- Ca3RhZn3 (C2/m, No. 12): ML-r²SCAN minimum plasma energy ħω_p 2.34 eV
- MgCd3S4 (P-43m, No. 215), Au_Mg defect, under the most favorable growth conditions for the defect: ML-r²SCAN+rVV10 with HSE06 band edges (remark: further charges may be stable) charge-state +1 formation energy (EF at the VB maximum) 0.33 eV
- MnSrPtNb (R3m, No. 160): ML-r²SCAN+rVV10 Q_LSP (−ε′/ε″) at 633 nm 0.04
- PdCu3Al4 (P4/mmm, No. 123): ML-r²SCAN elastic stiffness C66 93.6 GPa
- AgGaSnSiP4 (I-4): ML-r²SCAN highest thickness-shear piezoelectric coupling K² 0.2 %
- NiBBi (Pc, No. 7): ML-r²SCAN ratio of absorption cross-section to particle volume for a small sphere suspended in water at wavelengths of 700 to 1350 nm 4.34 μm²/μm³
- LaZr5Cu4 (P4/mmm, No. 123): ML-r²SCAN L* value 79.5
- Y2MgZn3O8 (P2/c): ML-r²SCAN phonon free energy at 200 K 48.2 meV per atom
- Fe11Si6O32 (P-42m, No. 111): ML-r²SCAN+U predicted minimum direct energy gap 0.49 eV
- Sr2CuTeO6 (I4/mmm): ML-r²SCAN effective hole mass along the crystallographic c axis 1.68 m₀
- In3GaPd6Pt2 (I4/mmm, No. 139): ML-r²SCAN bulk modulus B 165 GPa
- CaBi3O4Br3 (I4mm, No. 107): ML-r²SCAN+rVV10 electron effective mass along [001] 1.84 m₀